# Properties predicted by machine learning for possibly hypothetical materials

At the ML-DFT (r2SCAN) level, Ga3La (P63/mmc) shows a zero-point energy (ZPE) of 24 meV/atom.
At the ML-DFT (r2SCAN) level, Bi2As2W3O19 (C2/c) shows a zero-point energy (ZPE) of 72 meV/atom.